These notes report only estimates from a machine-learned model of what the named methods would give, not calculations or measurements. Some random noise has been added.

The ML-r2SCAN value of the bulk-to-interface segregation energy for the Ni2Ga3 (relaxed from COD 7221118)/Si(110) interface with interstitial Ru (remark: an idealized interface) is -1.80 eV.
If ML-r2SCAN is used for a single Te atom replacing Si placed at the Pt2Si (ThH2 type)-on-SiGe(001) interface (remark: an idealized interface), the resulting segregation energy (energy change on moving the dopant from inside the semiconductor to its most stable interface site) is -0.8 eV.
For a system consisting of one Ni atom in an interstitial position located at the SiGe(001)/TiSi boundary (remark: an idealized interface), the ML-r2SCAN segregation energy is -2.6 eV.
Based on ML-r2SCAN, the segregation energy per atom (most stable interface position minus a position inside the semiconductor) for a substitutional S atom where TiB meets Si(001) (remark: an idealized interface) is estimated at -2.62 eV.
